Values estimated by a neural network.

ML-r²SCAN+rVV10 run on Au(111) on PtSi(111) (MnP structure) (remark: this method failed a lab check) finished: work of separation (WoS) = 2.25 J/m2